The (11-1) surface of PbTb2S4 in P2/m was studied in an ML model of the study of adsorption in HSE06 (starting from r²SCAN+rVV10's structures), where its S adsorption energy (HSE06) equals 0.36 eV. Within ML-RPBE, a (110)-oriented Co₂Ge₇Ni surface in No. 139 is found to have a DFT-RPBE adsorption energy E_ads of H of 0.08 eV. AuNb₃Pt₂ in No. 51 was studied in ML-DFT (r2SCAN), where its plasma energy equals 5.23 eV. Within ML-r²SCAN and HSE06, Ag₂F₃H₃Zr in No. 6 is found to have an ε_inf of 4.08. HfSSb₂Ta₂ in No. 129 was studied in ML-DFT (PBEsol), where its G-modulus equals 43.9 GPa. Within ML-DFT (r2SCAN), AuMo₂Nb₆TiW₂ in No. 1 is found to have a predicted band-gap energy of 0.00 eV. CaHgAs in P4/nmm was studied in ML-DFT (r2SCAN), where its heat of formation equals -0.74 eV/atom. Within ML-DFT (r2SCAN), YScGa2 in Amm2 is found to have a heat of formation of -0.70 eV/atom.